A fitted model's guesses for real and hypothetical materials (not calculations):

Li4ZrTa5Si7Ru in Immm by ML-r2SCAN → dip position in the reflection spectrum 524 nm
Th₃Pt₈Ag in R3m, #160 by ML-r2SCAN → dip position in the reflection spectrum 622 nm